{"compound": "tetragonal Mg3MnTe4", "space_group": "P-4m2", "method": "ML-DFT (r2SCAN)", "Debye temp. (from avg. phonon frequency) [K]": 290}
{"compound": "SrNi2Co", "space_group": "Pmmn", "method": "ML-DFT (r2SCAN)", "ω_p,max [eV]": 3.56}
{"compound": "amorphous In72Ga20Ge8 oxide", "method": "ML-r2SCAN+rVV10", "remark": "a learned potential made the glass", "average bond length d_avg [Å]": 2.090}
{"compound": "triclinic Y4Sc2Cu3As3Pd18", "space_group": "P-1", "method": "ML-DFT (r2SCAN)", "interband ε_2 at 1 eV": 33.2}
{"compound": "monoclinic In2MgSe2", "space_group": "P21", "method": "ML-DFT (r2SCAN)", "DOS effective mass m_d* of the conduction band [m_e]": 0.83}
{"compound": "orthorhombic SrYAgTe3", "space_group": "Pmmn", "system": "N_{Te}", "method": "ML-r2SCAN+rVV10 with HSE06 band edges", "remark": "further charges may be stable", "(0/-) thermodynamic transition level below the conduction band edge [eV]": 1.40}
{"compound": "tetragonal Bi2OSe2", "space_group": "P4/nmm", "method": "ML-r2SCAN+rVV10 and r2SCAN", "Frohlich constant for electrons": 0.73}
{"compound": "LiRa4B3N6", "space_group": "Im-3m", "method": "ML-DFT (r2SCAN)", "P-wave velocity V_P [km s⁻¹]": 3.89}
{"compound": "Ce7Co3B7Ir14Pd4", "space_group": "C222", "method": "ML-DFT (r2SCAN)", "second-order elastic constant C12 [GPa]": 141}
{"compound": "Hf3Ta4CdTe9Se8", "space_group": "Pmmm", "method": "ML-DFT (r2SCAN)", "formation energy with SOC [eV atom⁻¹]": -0.83}
{"compound": "monoclinic Er2Si2O7", "space_group": "P21/c", "method": "ML-DFT (r2SCAN)", "vibrational free energy at 100 K [meV/atom]": 82.2}
{"compound": "triclinic SrCaCu(PO4)2", "space_group": "P-1", "method": "ML-r2SCAN+U", "second-order elastic constant C13 [GPa]": 56}